Surrogate-model predictions

When Hf<sub>3</sub>AlN(010) [Cmcm]/PdSb<sub>2</sub>(110) [Pa-3] is calculated with estimated r²SCAN+rVV10, the ideal work of separation is 3.78 J m⁻².